Within ML-hybrid DFT (HSE06), Mo_Sr in Sr3MoN4 (space group Pmn21, orthorhombic) (remark: further charges may be stable) is found to have a (0/-) acceptor level above the valence band of 2.95 eV.